Within ML-r²SCAN+rVV10, amorphous Ga29Se61Te10 (remark: a learned potential made the glass) is found to have a density of 4.7 g/cm³.